Surrogate-model predictions

Bi(0001) (R-3m) grown on NiGe(101) (Pnma) | ML-r2SCAN+rVV10 | work of separation per unit area 1.13 J/m²
SrIn2O4(100) (Pnma) grown on InVO4(010) (Cmcm) | ML-r2SCAN+rVV10 | work of separation per unit area 1.65 J/m²
LaPd3(111) (Pm-3m) grown on Mo2C(101) (Pbcn) | ML-r2SCAN+rVV10 | work of separation per unit area 2.87 J/m²
Pnnm PtGe2(010) on Fm-3m KF(100) | ML-r2SCAN+rVV10 (remark: this method failed a lab check: work of separation) | work of separation per unit area 0.29 J/m²
Pd(100) (Fm-3m) grown on KNbO3(100) (Amm2) | ML-r2SCAN+rVV10 (remark: this method failed a lab check: work of separation) | work of separation per unit area 0.53 J/m²
BaSnO3(100) (Pm-3m) grown on BaZnO2(01-12) (P3121) | ML-r2SCAN+rVV10 | work of separation per unit area 2 J/m²
V3Sb(100) (Pm-3n) grown on Pd7Se4(010) (P21212) | ML-r2SCAN+rVV10 | work of separation per unit area 3.44 J/m²
HfRu(110) (Pm-3m) grown on Cu(110) (Fm-3m) | ML-r2SCAN+rVV10 | work of separation per unit area 3.76 J/m²
SiTe2(0001) (P-3m1) grown on GaP(100) (F-43m) | ML-r2SCAN+rVV10 (remark: this method failed a lab check: work of separation) | work of separation per unit area 0.34 J/m²
Pnma HfSi(001) on Ibam Ba2ZnSb2(010) | ML-r2SCAN+rVV10 (remark: this method failed a lab check: work of separation) | work of separation per unit area 0.92 J/m²
F-43m CdSe(100) on P-3m1 HfS2(0001) | ML-r2SCAN+rVV10 | work of separation per unit area 0.27 J/m²
P42/mnm V8N(100) on Immm RbO(001) | ML-r2SCAN+rVV10 (remark: this method failed a lab check: work of separation) | work of separation per unit area 0.52 J/m²
Zr3GeO8(001) (I-42m) grown on OsAl2(001) (I4/mmm) | ML-r2SCAN+rVV10 | work of separation per unit area 2.27 J/m²
Ru(10-10) (P63/mmc) grown on Cu2HgSiTe4(001) (I-42m) | ML-r2SCAN+rVV10 (remark: this method failed a lab check: work of separation) | work of separation per unit area 2.24 J/m²
Ag(111) on AlN(11−20) (wurtzite structure) | ML-r2SCAN+rVV10 (remark: this method failed its lab check) | interface separation energy 1.15 J/m²
Hf2Si(101) (I4/mcm) grown on CoB(001) (Pnma) | ML-r2SCAN+rVV10 | work of separation per unit area 4.31 J/m²